Surrogate-model predictions

Crystal; Symmetry; Case; Functional; Remark; Result
beta-carborundum; -; As at the C position next to Cl at the Si position (As_{C}–Cl_{Si}); surrogate DFT-HSE06; -; pair binding energy (positive = bound) for As_{C}[+1] + Cl_{Si}[+1] ⇌ (As_{C}–Cl_{Si})[+2] 0.47 eV
HfZrO4; Pc; Se on O's site next to a vacancy of O, an ordered alloy; surrogate DFT-HSE06; -; pair binding energy (positive = bound) for Se_{O}[+2] + V_{O}[+2] ⇌ (Se_{O}–V_{O})[+4] 0.59 eV
rutile tin(IV) oxide; P42/mnm, No. 136; Mg at the Sn position next to a Cr interstitial (Mg_{Sn}–Cr_{i}); surrogate DFT-HSE06; shallow levels aren't counted; transition level ε(+1/0) measured from the VBM 2.42 eV
gallium monoarsenide; -; Zn at the Ga position next to a Fe interstitial (Zn_{Ga}–Fe_{i}); ML-predicted DFT-HSE06; -; pair binding energy (positive = bound) for neutral defects 1.25 eV
zinc monoxide; -; migration of the N interstitial, 3+ charge state; ML-predicted DFT-r2SCAN; -; migration barrier 1.55 eV
monoclinic ZrO2; P21/c; F on O's site next to Sb on Zr's site; surrogate DFT-HSE06; shallow levels aren't counted; transition level ε(+2/0) measured from the VBM 3.23 eV
2H-WS2; P63/mmc; Cl on S's site next to Mg on W's site; estimated DFT-HSE06; -; pair binding energy (positive = bound) for Cl_{S}[+1] + Mg_{W}[-1] ⇌ (Cl_{S}–Mg_{W})[0] 1.49 eV
gallium(III) antimonide; -; vacancy-mediated Ti diffusion on the Ga sublattice, 2- charge state; ML-predicted DFT-r2SCAN; -; migration barrier 1.78 eV
alpha-quartz silicon(IV) oxide; P3221, No. 154; P at the Si position next to a Cu interstitial (P_{Si}–Cu_{i}); ML-estimated DFT-HSE06; shallow levels aren't counted; transition level ε(+2/0) measured from the VBM 3.85 eV
germanium; -; P on a lattice site next to a K interstitial (P_{Ge}–K_{i}); ML-estimated DFT-HSE06; -; pair binding energy (positive = bound) for P_{Ge}[+1] + K_{i}[+1] + 2 e⁻ ⇌ (P_{Ge}–K_{i})[0] 0.13 eV
theta-aluminum(III) oxide; C2/m, No. 12; P at the O position next to Sc at the Al position (P_{O}–Sc_{Al}); ML-DFT-HSE06; -; pair binding energy (positive = bound) for P_{O}[+4] + Sc_{Al}[+1] ⇌ (P_{O}–Sc_{Al})[+5] 0.64 eV
c-diindium trioxide; -; F at the O position next to S at the O position (F_{O}–S_{O}); ML-DFT-HSE06; -; pair binding energy (positive = bound) for F_{O}[+1] + S_{O}[+2] ⇌ (F_{O}–S_{O})[+3] -0.45 eV
diamond-cubic carbon; -; vacancy-mediated Si diffusion on the C sublattice, 1- charge state; ML-DFT-r2SCAN; -; migration barrier 7.75 eV
Si3N4; P63/m; Fe migration by the interstitial mechanism, β-phase, charge +3; ML-predicted DFT-r2SCAN; -; migration barrier 0.54 eV
gallium mononitride; -; S at the N position next to a C interstitial (S_{N}–C_{i}); estimated DFT-HSE06; -; pair binding energy (positive = bound) for S_{N}[+1] + C_{i}[0] ⇌ (S_{N}–C_{i})[+1] -0.14 eV
h-BN; P63/mmc; Be on B's site next to Sr on B's site; ML-DFT-HSE06; -; pair binding energy (positive = bound) for n-type limit, EF = Ec -0.76 eV
monoclinic gallium sesquioxide; -; Cl at the O position next to a Cr interstitial (Cl_{O}–Cr_{i}); ML-DFT-HSE06; -; pair binding energy (positive = bound) for neutral defects 0.03 eV
rutile titanium(IV) oxide; P42/mnm, No. 136; Cl at the O position next to a Mn interstitial (Cl_{O}–Mn_{i}); estimated DFT-HSE06; shallow levels aren't counted; transition level ε(+3/+2) measured from the VBM 2.22 eV
sinoite (disilicon dinitride oxide); -; Se at the N position next to Zn at the Si position (Se_{N}–Zn_{Si}); ML-estimated DFT-HSE06; shallow levels aren't counted; transition level ε(0/-1) measured from the VBM 1.48 eV
polar orthorhombic hafnium(IV) oxide; Pca21, No. 29; Al at the Hf position next to Sr at the Hf position (Al_{Hf}–Sr_{Hf}); ML-estimated DFT-HSE06; shallow levels aren't counted; transition level ε(-1/-3) measured from the VBM 1.87 eV
zinc telluride; -; migration of the vanadium interstitial, 2+ charge state; estimated DFT-r2SCAN; -; migration barrier 1.24 eV
zinc-blende AlAs; F-43m; C on As's site next to Cu on Al's site; estimated DFT-HSE06; -; pair binding energy (positive = bound) for C_{As}[-1] + Cu_{Al}[0] + h⁺ ⇌ (C_{As}–Cu_{Al})[0] -0.16 eV
2H-MoS2; P63/mmc; La on Mo's site next to Ta on Mo's site; ML-DFT-HSE06; shallow levels aren't counted; transition level ε(0/-1) measured from the VBM 0.45 eV
indium monophosphide; -; Li at the In position next to a C interstitial (Li_{In}–C_{i}); ML-predicted DFT-HSE06; -; pair binding energy (positive = bound) for Li_{In}[-2] + C_{i}[+2] ⇌ (Li_{In}–C_{i})[0] 2.5 eV